Machine-learning estimates

When triclinic C5Li5AgClN5O4 (space group P-1) is calculated with ML-HSE06 hybrid DFT, the estimated band gap including spin-orbit coupling is 4.55 eV.
When trigonal cadmium hydroxide (Cd(OH)2) (space group P-3m1) is calculated with ML-r²SCAN+rVV10 and r²SCAN, the hole polaron coupling constant (Froehlich alpha) is 3.8.
We ran ML-r2SCAN meta-GGA on cubic HfCa6S8 (space group Fm-3m) and found that its band gap pressure coefficient is -37 meV/GPa.
We ran ML-r²SCAN+rVV10 on a film of Zn(0001) on LiYF4(101) (scheelite type) (remark: this method failed a lab check) and found that its interfacial work of adhesion (bounded above by 2γ of the metal) is 0.319 J/m².
We ran ML-HSE06 hybrid DFT on trigonal Si14Ge3C17 (space group P3) and found that its optical reflectivity at photon energies below Eg is 0.194.
We ran ML-r²SCAN+rVV10 on Hf17.7Zr9.3Si6.3O66.7 glass (remark: a learned potential made the glass) and found that its average cation coordination number is 5.93.
We ran ML-r2SCAN meta-GGA on monoclinic In2BaSi2 (space group P21/c) and found that its elastic modulus (E) is 64 GPa.
We ran ML-r²SCAN+U on Sr3Mn2TiO9 (space group P-3m1) (at 300 K) and found that its percentage contribution of tunneling to thermal conductivity is 10.8.
We ran ML-r²SCAN+rVV10 on a tetragonal Sr3Ti2O7(001)/tetragonal ZrO2(101) junction and found that its minimum atom–atom distance between film and substrate is 2.07 Å.
When hexagonal Sn3PtNi2Zr3 (space group P-62m) is calculated with ML-r2SCAN meta-GGA, the Im ε_inter at ħω = 1.25 eV is 23.8.
When cubic IrPtMn (space group F-43m) is calculated with ML-r2SCAN meta-GGA, the average interband ε₂ between 800 and 2500 nm is 64.1.
We ran ML-r2SCAN meta-GGA on tetragonal Ir6H (space group P4/mmm) and found that its abs(P(EF)) is 4.8 %.